Estimates for ideal, clean interfaces

Q: What does ML-estimated r2SCAN+rVV10 give for Ti2InN(0001) on a Li2S(110) substrate (remark: this method failed a lab check: work of separation)?
A: The work of separation per unit area is 1.58 J m-2.

Q: What does ML-estimated r2SCAN+rVV10 give for Ti3InN(100) on a NdS(100) substrate?
A: The work of separation per unit area is 2.15 J m-2.

Q: What does ML-estimated r2SCAN+rVV10 give for a Ca(111)/AlN(11−20) stack (remark: this method failed its lab check)?
A: The interface separation energy is 1.92 J m-2.

Q: What does ML-estimated r2SCAN+rVV10 give for tetragonal YSi2(103) on an Ag2ZnSnS4(001) substrate (remark: this method failed a lab check: work of separation)?
A: The work of separation per unit area is 0.88 J m-2.

Q: What does ML-estimated r2SCAN+rVV10 give for TaN(10-10) [P-62m] on a CoPt(100) substrate?
A: The work of separation per unit area is 4.27 J m-2.

Q: What does ML-estimated r2SCAN+rVV10 give for HfGe2(010) on a MnPd(101) substrate?
A: The work of separation per unit area is 2.99 J m-2.

Q: What does ML-estimated r2SCAN+rVV10 give for P63/mmc Mg(0001) on I4/mcm Ir3Si(101)?
A: The work of separation per unit area is 3.54 J m-2.

Q: What does ML-estimated r2SCAN+rVV10 give for a Pb(001)/ε-TaN-structured TaN(10−11) stack (remark: this method has passed no lab check, and failed one on pairs that react)?
A: The interface separation energy is 1.39 J m-2.